formula & functional & remark & W_sep [J m⁻²] \\
\hline
hexagonal NdGa2(0001) on tetragonal Ba4As2O(001), coincidence cell 3 & ML-r2SCAN+rVV10 & this method failed a lab check & 1.14 \\
rhombohedral PdCoO2(01-12) on CsCl-type NdZn(100) & ML-r2SCAN+rVV10 & this method failed a lab check & 3.22 \\
Fm-3m LuN(100) on Pnma LaYO3(100) & ML-r2SCAN+rVV10 & this method failed a lab check & 1.17 \\
cubic Ir(100) on anti-Ruddlesden–Popper Ca4Bi2O(001) & ML-r2SCAN+rVV10 & this method failed a lab check & 2.32 \\
P6/mmm LaCu2(10-10) on Pbcn W2C(010) & ML-r2SCAN+rVV10 & this method failed a lab check & 4.17 \\
P63/mmc Ti2AlC(0001) on Pca21 CoAsS(120) & ML-r2SCAN+rVV10 & this method failed a lab check & 3.83 \\
R-3m Bi2Se3(0001) on Cc Cu2GeSe3(010) & ML-r2SCAN+rVV10 & this method failed a lab check & 0.24 \\
tetragonal Rb2HgO2(101) on fluorite ThO2(111) & ML-r2SCAN+rVV10 & this method failed a lab check & 0.33 \\
antifluorite Li2O(111) on InSe(0001) [P63/mmc], coincidence cell 2 & ML-r2SCAN+rVV10 & this method failed a lab check & 0.26 \\
Fd-3m Ge(100) on R-3m NaLuS2(10-14) & ML-r2SCAN+rVV10 & this method failed a lab check & 0.74 \\
hexagonal Zr5Si3(10-11) on rhombohedral RbPrSe2(10-14), coincidence cell 3 & ML-r2SCAN+rVV10 & this method failed a lab check & 1.24 \\
monoclinic CuAl(11-2) on TaN(11-20) [P-62m] & ML-r2SCAN+rVV10 & this method failed a lab check & 2.42 \\
tetragonal AgIn5Se8(001) on hexagonal BN(0001) & ML-r2SCAN+rVV10 & this method failed a lab check & 0.29 \\
antifluorite K2Te(110) on hexagonal Pd2Si(10-10) & ML-r2SCAN+rVV10 & this method failed a lab check & 1.03 \\
I4/mmm Ba2ZrS4(001) on Fm-3m NaBr(100) & ML-r2SCAN+rVV10 & this method failed a lab check & 0.42 \\
cubic CdSe(110) on trigonal Se(10-10) & ML-r2SCAN+rVV10 & this method failed a lab check & 0.23 \\
Pm-3m HfIr3(100) on P21/c La2SiO5(010) & ML-r2SCAN+rVV10 & this method failed a lab check & 1.50 \\
2H-AgAlO2(10-10) on orthorhombic Te2SO7(010) & ML-r2SCAN+rVV10 & this method failed a lab check & 0.22 \\
tetragonal Zr3Si(110) on tetragonal HfO2(100) & ML-r2SCAN+rVV10 & this method failed a lab check & 2.46 \\
fcc Au(111) on cubic SiC2N4(111) & ML-r2SCAN+rVV10 & this method failed a lab check & 0.81 \\
orthorhombic Na2PtO2(011) on cubic GaAs(111)B, coincidence cell 2 & ML-r2SCAN+rVV10 & this method failed a lab check & 0.99 \\
tetragonal BaO2(001) on trigonal CaMg2N2(0001) & ML-r2SCAN+rVV10 & this method failed a lab check & 0.74 \\
α-Ti3AlC2(0001) on cubic SiGe(110) & ML-r2SCAN+rVV10 & this method failed a lab check & 3.77 \\
cubic PbS(110) on rhombohedral RbLuS2(0001) & ML-r2SCAN+rVV10 & this method failed a lab check & 0.41 \\